According to ML-r2SCAN+rVV10 with HSE06 band edges, R-3c Al2O3(0001) on I-42d CuInS2(103) has a valence offset (film less substrate) of -2.43 eV.

According to ML-r2SCAN+rVV10 with HSE06 band edges, RbYS2(10-14) covered by LuVO4(100) has a valence offset (film less substrate) of -2.81 eV.

At the ML-r2SCAN+rVV10 with HSE06 band edges level, InSb(110) covered by PbZrO3(001) shows a valence offset (film less substrate) of -2.21 eV.

At the ML-r2SCAN+rVV10 with HSE06 band edges level, ZnF2(100) covered by hexagonal CuAlO2(10-10) shows a valence offset (film less substrate) of 4.05 eV.